Surrogate-model predictions

According to surrogate r2SCAN+rVV10, ZrGe(001) on TiO(001) has a work of separation of 2.27 J/m².
At the surrogate r2SCAN+rVV10 level, Fm-3m Ir(111) on I41/amd YSi2(103) shows a work of separation of 3.89 J/m².
At the surrogate r2SCAN+rVV10 level, Ga(100) on Rh(100) shows a work of separation of 4.47 J/m².
At the surrogate r2SCAN+rVV10 level, F-43m GaP(110) on Ia-3 Pr2O3(110) shows a work of separation of 1.53 J/m².
At the surrogate r2SCAN+rVV10 level, V3S(110) on bcc W(100) shows a work of separation of 5.95 J/m².
At the surrogate r2SCAN+rVV10 level, Pm-3m LaZn(100) on P63/mmc Mg(10-11) shows a work of separation of 1.82 J/m².
According to surrogate r2SCAN+rVV10, BiSe2(100) on LaYO3(001) has a work of separation of 1.22 J/m².
According to surrogate r2SCAN+rVV10, Fm-3m PbS(100) on P63/mmc WS2(0001) has a work of separation of 0.37 J/m².